InSi5 in Cmmm was studied in ML-r2SCAN+rVV10, where its reflectance at 550 nm equals 50 %.
La4NS3 in Cmmm was studied in ML-r²SCAN, where its reflectance at 550 nm equals 10 %.
VPt8Al2 in C2/m was studied in ML-r²SCAN, where its reflectance at 550 nm equals 62 %.
Within ML-r²SCAN, TiRhSr2 in P4/mmm is found to have a reflectance at 550 nm of 47 %.
Hf5TaN6 in C2/m was studied in ML-r²SCAN, where its reflectance at 550 nm equals 90 %.
Within ML-r²SCAN, Zr6As5 in C2/m is found to have a reflectance at 550 nm of 49 %.
Within ML-r²SCAN, Nb7Cr5 in Pnnm is found to have a reflectance at 550 nm of 61 %.
Within ML-r²SCAN, SrRu3Sb3 in P6_3/m is found to have a reflectance at 550 nm of 47 %.